Machine-learning estimates, not calculations

ZnO (P63mc), As substituting O and migrating via a O vacancy [-1], wurtzite
functional: surrogate r2SCAN
migration barrier: 2.82 eV